ML-r²SCAN+D3 predicts that amorphous GeSiSeS (atomic ratio Ge:Si:Se:S = 36:17:8:39) (remark: a learned potential made the glass) has an energy of formation (E_form) of -0.25 eV per atom. ML-r²SCAN+D3 gives amorphous GaGeSeS (atomic ratio Ga:Ge:Se:S = 9:24:57:10) (remark: a learned potential made the glass) an energy of formation (E_form) of -0.27 eV per atom. ML-DFT (r2SCAN) gives amorphous Si32.4Mg1.4O66.2 (remark: a learned potential made the glass) an energy of formation (E_form) of -2.92 eV per atom. ML-DFT (r2SCAN) predicts that amorphous Si–Y–O–N (32.3 at.% Si, 4.8 at.% Y, 45.3 at.% O and 17.6 at.% N) (remark: a learned potential made the glass) has an energy of formation (E_form) of -2.41 eV per atom. ML-r²SCAN+D3 predicts that amorphous GeS (atomic ratio Ge:S = 13:87) (remark: a learned potential made the glass) has an energy of formation (E_form) of -0.06 eV per atom. ML-r²SCAN+D3 predicts that amorphous Sb12Si20Te65Se3 (remark: a learned potential made the glass) has an energy of formation (E_form) of 0.00 eV per atom. ML-r²SCAN+D3 gives amorphous AsTeSe (atomic ratio As:Te:Se = 20:68:12) (remark: a learned potential made the glass) an energy of formation (E_form) of 0.11 eV per atom. ML-r²SCAN+D3 gives amorphous GeSiSbSe (atomic ratio Ge:Si:Sb:Se = 39:34:19:8) (remark: a learned potential made the glass) an energy of formation (E_form) of -0.07 eV per atom. ML-DFT (r2SCAN) predicts that amorphous Mg48Si47Ti5 oxynitride with 9% N (remark: a learned potential made the glass) has an energy of formation (E_form) of -2.76 eV per atom. ML-r²SCAN+D3 predicts that amorphous GeSiSeS (atomic ratio Ge:Si:Se:S = 37:16:9:38) (remark: a learned potential made the glass) has an energy of formation (E_form) of -0.24 eV per atom. ML-DFT (r2SCAN) gives amorphous Si71Sc29 oxynitride with 35% N (remark: a learned potential made the glass) an energy of formation (E_form) of -2.41 eV per atom. ML-r²SCAN+D3 gives amorphous GaGeSbTe (atomic ratio Ga:Ge:Sb:Te = 25:38:16:21) (remark: a learned potential made the glass) an energy of formation (E_form) of -0.09 eV per atom. ML-DFT (r2SCAN) gives amorphous Si14La12Mg10.4Sr3.6O60 (remark: a learned potential made the glass) an energy of formation (E_form) of -3.26 eV per atom. ML-r²SCAN+D3 gives amorphous AlAsSeS (atomic ratio Al:As:Se:S = 7:25:47:21) (remark: a learned potential made the glass) an energy of formation (E_form) of -0.14 eV per atom. ML-DFT (r2SCAN) gives amorphous Si–Al–Sc–O–N (26.2 at.% Si, 6.7 at.% Al, 6.3 at.% Sc, 39 at.% O and 21.9 at.% N) (remark: a learned potential made the glass) an energy of formation (E_form) of -2.32 eV per atom. ML-DFT (r2SCAN) predicts that amorphous S88Y12 oxide (remark: a learned potential made the glass) has an energy of formation (E_form) of -2.20 eV per atom. ML-r²SCAN+D3 gives amorphous As48Si9Se43 (remark: a learned potential made the glass) an energy of formation (E_form) of -0.07 eV per atom. ML-r²SCAN+D3 gives amorphous SeS (atomic ratio Se:S = 94:6) (remark: a learned potential made the glass) an energy of formation (E_form) of 0.08 eV per atom. ML-DFT (r2SCAN) gives amorphous Ta–Si–O–N (23.7 at.% Ta, 8.3 at.% Si, 51.6 at.% O and 16.3 at.% N) (remark: a learned potential made the glass) an energy of formation (E_form) of -2.39 eV per atom. ML-DFT (r2SCAN) predicts that amorphous Ta–Si–Y–O–N (12.2 at.% Ta, 11.8 at.% Si, 11.8 at.% Y, 49.5 at.% O and 14.8 at.% N) (remark: a learned potential made the glass) has an energy of formation (E_form) of -2.75 eV per atom. ML-DFT (r2SCAN) gives amorphous Si14.9Ta8.6Sc7.6Ti2O66.8 (remark: a learned potential made the glass) an energy of formation (E_form) of -3.08 eV per atom. ML-r²SCAN+D3 predicts that amorphous Sb20Ge16S64 (remark: a learned potential made the glass) has an energy of formation (E_form) of -0.25 eV per atom. ML-DFT (r2SCAN) predicts that amorphous Si27.6Al6.9O65.5 (remark: a learned potential made the glass) has an energy of formation (E_form) of -2.93 eV per atom. ML-r²SCAN+D3 gives amorphous GaGeTe (atomic ratio Ga:Ge:Te = 13:6:81) (remark: a learned potential made the glass) an energy of formation (E_form) of -0.02 eV per atom. ML-DFT (r2SCAN) gives amorphous Si–Al–Y–O–N (18.3 at.% Si, 14.7 at.% Al, 6.8 at.% Y, 42.7 at.% O and 17.5 at.% N) (remark: a learned potential made the glass) an energy of formation (E_form) of -2.55 eV per atom. ML-DFT (r2SCAN) gives amorphous Si29Mg3.8Sc2.1O65 (remark: a learned potential made the glass) an energy of formation (E_form) of -2.94 eV per atom. ML-DFT (r2SCAN) gives amorphous As32Sc29Y23Al16 oxide (remark: a learned potential made the glass) an energy of formation (E_form) of -3.03 eV per atom. ML-r²SCAN+D3 predicts that amorphous SiAsSe (atomic ratio Si:As:Se = 11:46:43) (remark: a learned potential made the glass) has an energy of formation (E_form) of -0.08 eV per atom. ML-r²SCAN+D3 gives amorphous SbSeS (atomic ratio Sb:Se:S = 24:6:70) (remark: a learned potential made the glass) an energy of formation (E_form) of -0.06 eV per atom. ML-DFT (r2SCAN) predicts that amorphous Ge–Y–Ta–O–N (19.4 at.% Ge, 12.8 at.% Y, 4.4 at.% Ta, 52.7 at.% O and 10.8 at.% N) (remark: a learned potential made the glass) has an energy of formation (E_form) of -2.47 eV per atom. ML-DFT (r2SCAN) gives amorphous Si49Ta31Sc20 oxide (remark: a learned potential made the glass) an energy of formation (E_form) of -3.06 eV per atom. ML-DFT (r2SCAN) predicts that amorphous Ti19.7Ge10.8La3.4O66.1 (remark: a learned potential made the glass) has an energy of formation (E_form) of -2.72 eV per atom.